Estimates from a network trained on simulations (not first-principles results).

Within ML-r2SCAN+rVV10, palladium disulfide in C2/m is found to have a vib. free energy (600 K) of -118 meV/atom.
Within ML-DFT (r2SCAN), NaGdCu2F8 in I422 is found to have a vib. free energy (600 K) of -98 meV/atom.
Zn$_{2}$Tl$_{2}$O$_{5}$ in Pna2$_{1}$ was studied in ML-DFT (r2SCAN), where its vib. free energy (600 K) equals -99 meV/atom.
Within ML-r2SCAN+rVV10, Cs$_{7}$Li$_{7}$TeSe$_{9}$ in P4/nmm is found to have a vib. free energy (600 K) of -205 meV/atom.
Within ML-DFT (r2SCAN), TlRhF6 in P-1 is found to have a vib. free energy (600 K) of -101 meV/atom.
Ra4BiAsO in I4mm was studied in ML-r2SCAN+rVV10, where its vib. free energy (600 K) equals -267 meV/atom.
KErZnTe$_{3}$ in Cmcm was studied in ML-r2SCAN+rVV10, where its vib. free energy (600 K) equals -233 meV/atom.
Be$_{2}$CdGeTeSe$_{3}$ in Cm was studied in ML-r2SCAN+rVV10, where its vib. free energy (600 K) equals -143 meV/atom.
KRbMn$_{2}$F$_{6}$ in P3m1 was studied in ML-r2SCAN+U, where its vib. free energy (600 K) equals -140 meV/atom.
ZnCoGaSe$_{4}$ in P4$_{1}$22 was studied in ML-DFT (r2SCAN), where its vib. free energy (600 K) equals -151 meV/atom.
Within ML-DFT (r2SCAN), BaLiF$_{4}$ in P$\bar{6}$c2 is found to have a vib. free energy (600 K) of -123 meV/atom.
Within ML-DFT (r2SCAN), HfGa$_{2}$As$_{2}$Se$_{2}$O$_{6}$ in P2$_{1}$ is found to have a vib. free energy (600 K) of -85 meV/atom.
Within ML-r2SCAN+U, Ba$_{2}$Al$_{6}$O$_{13}$ in C2/m is found to have a vib. free energy (600 K) of -18 meV/atom.
MgIr$_{3}$Si$_{7}$ in R$\bar{3}$c was studied in ML-DFT (r2SCAN), where its vib. free energy (600 K) equals -93 meV/atom.
AgAuTe$_{2}$ in Immm was studied in ML-DFT (r2SCAN), where its vib. free energy (600 K) equals -260 meV/atom.
Within ML-DFT (r2SCAN), Sc$_{4}$N$_{2}$O$_{3}$ in C2/m is found to have a vib. free energy (600 K) of -25 meV/atom.
BaMg$_{5}$Bi$_{4}$ in P$\bar{3}$m1 was studied in ML-r2SCAN+rVV10, where its vib. free energy (600 K) equals -211 meV/atom.
Within ML-DFT (r2SCAN), Sr$_{3}$Zr$_{2}$At$_{2}$N$_{4}$ in R$\bar{3}$c is found to have a vib. free energy (600 K) of -130 meV/atom.
Within ML-DFT (r2SCAN), In$_{3}$PbC in Pm$\bar{3}$m is found to have a vib. free energy (600 K) of -226 meV/atom.
Ba$_{3}$SrSn$_{2}$O$_{6}$ in P$\bar{3}$m1 was studied in ML-DFT (r2SCAN), where its vib. free energy (600 K) equals -137 meV/atom.
Pd$_{2}$C in Amm2 was studied in ML-DFT (r2SCAN), where its vib. free energy (600 K) equals -111 meV/atom.
Be$_{2}$Zn$_{3}$In$_{2}$Te$_{6}$Se$_{2}$ in C2 was studied in ML-DFT (r2SCAN), where its vib. free energy (600 K) equals -180 meV/atom.
Within ML-DFT (r2SCAN), Co$_{7}$Ru(BO$_{3}$)$_{6}$ in R$\bar{3}$ is found to have a vib. free energy (600 K) of 6 meV/atom.
NaRhPt6 in R-3 was studied in ML-DFT (r2SCAN), where its vib. free energy (600 K) equals -194 meV/atom.
Within ML-DFT (r2SCAN), K9Eu3Si12O32F2 in P-1 is found to have a vib. free energy (600 K) of -36 meV/atom.
ZnGa$_{2}$Se$_{2}$S$_{2}$ in C2 was studied in ML-DFT (r2SCAN), where its vib. free energy (600 K) equals -142 meV/atom.
Ca$_{4}$P$_{2}$S in Cmmm was studied in ML-DFT (r2SCAN), where its vib. free energy (600 K) equals -132 meV/atom.
Cs$_{2}$KFe$_{3}$F$_{9}$ in P1 was studied in ML-r2SCAN+U, where its vib. free energy (600 K) equals -138 meV/atom.
BaCa$_{4}$S$_{5}$ in I$\bar{4}$c2 was studied in ML-DFT (r2SCAN), where its vib. free energy (600 K) equals -141 meV/atom.
Within ML-DFT (r2SCAN), Cs$_{2}$Li$_{2}$GaBPb$_{2}$Se$_{7}$ in I$\bar{4}$ is found to have a vib. free energy (600 K) of -201 meV/atom.
SbB$_{4}$S$_{4}$F$_{6}$ in P$\bar{1}$ was studied in ML-r2SCAN+rVV10, where its vib. free energy (600 K) equals -43 meV/atom.
Tb3MnGa5O14 in P321 was studied in ML-r2SCAN+U, where its vib. free energy (600 K) equals -47 meV/atom.